Rough figures, taken from calculations and perturbed at random.

Property: electron barrier; system: a PdCoO2(0001) (R-3m) contact to Si3Ge(210) (P-4m2) [diamond structure (310)] (remark: this method failed a lab check: a barrier's change between two metals on one substrate); approximate r²SCAN+rVV10 with HSE06 band edges value: about 0.36 eV.
The approximate HSE06 number for the transition level above valence band (+1/-1) of interstitial C next to interstitial N in 4H-SiC (P63mc) is about 3.04 eV.
The approximate HSE06 functional places the energy relative to the main interface site (in place of Ga, in the interior of In0.25Ga0.75N) for Zn in place of Ga or In at the interface of In0.25Ga0.75N on GaN(0001) (2.85×10¹⁴ per cm²) at about -0.1 eV.
The approximate HSE06 data give the binding energy (positive if they attract) (between neutral defects) for Bi on Si's site next to interstitial N in diamond cubic Si (Fd-3m) as 1.03 eV.
Density functional theory with approximate r2SCAN puts the metastable transition level above valence band (+1/0) for a pair made of a substitutional S impurity at the O site and a substitutional Mg impurity at the Ga site in beta-gallia at about 1.3 eV.
Estimated unrelaxed work of separation for the W(100)/monolayer HfS2 junction (approximate r²SCAN+rVV10): 2.8 J/m².
System: the chlorine-substituted Σ5(210) grain boundary in iridium (roomy site); functional: approximate r2SCAN; segregation energy per defect: -2.16 eV.
As for a pair made of an interstitial H atom and the O vacancy in anatase titanium(IV) oxide (I41/amd), the binding energy (positive if they attract) (v_O(+2) + H_i(+1) → v_O–H_i(+3)) with approximate r2SCAN comes out at about 0.28 eV.
Going by approximate r2SCAN, the segregation energy (from the interior of Si) for substitutional Al on Ge or Si sites at the Ge/Si(001) interface (0.84 x 10^14 cm^-2) should be -0.6 eV.
Estimated binding energy (positive if they attract) (Fermi level at the host's own trapped hole's level) for a pair made of an interstitial F atom and the In vacancy in bixbyite indium sesquioxide (Ia-3) (remark: v_In–F_i(0) can rearrange into a lower defect; the host may rearrange around v_In–F_i(0); v_In–F_i can rearrange into a lower defect; v_In(+2) can rearrange into a lower defect; the host may rearrange around v_In(+2); F_i(+1) can rearrange into a lower defect; F_i can rearrange into a lower defect) (approximate HSE06): about -0.36 eV.
Based on approximate HSE06, the energy relative to the main interface site (in place of As, in the first atomic layer of In0.5Ga0.5As) for substitutional Te on the As site at the In0.5Al0.5As/In0.5Ga0.5As(001) interface (1.44 x 10^14 cm^-2) is estimated at 0.01 eV.
